Estimates, from a fitted model

Columns: ML-estimated band gap [eV]; ML-estimated bulk modulus [GPa]; ML-estimated shear modulus G [GPa]
Ce0.8La0.2P7: 0.64, 51, 33.2
ordered Cd0.75Mg0.25Se: 2.28, 52, 15.4
PbFCl-type CeBrO: 3.07, 52, 30.7
Al1 As1 S4: 2.74, 18.8, 11.7
As1 Fe1 Se3: 0.78, 30.9, 17.0
SmAgO2: 3.45, 106, 29.6
K2Zn0.9Cd0.1S2O8: 6.36, 35.2, 19.5
F6 Fe1 Li1 Sr1: 4.19, 51, 23.0
Ag1 Er1 Eu1 Te3: 1.25, 39.3, 20.9
InSb0.97N0.03: 0.13, 48.2, 21.8
Ag1 F3 O2 W1: 3.80, 33.9, 10.9
Cs2SnAs0.2P1.8Se6: 1.94, 14.6, 7.9
Ba1 K2 S4 Sn1: 3.30, 23.7, 12.9
Ge2 In1 La4 Sb1 Te11: 0.52, 40.1, 20.1
Cr1 La1 Se3: 0.65, 83, 38.6
VSe0.15S0.893: 0.17, 111, 68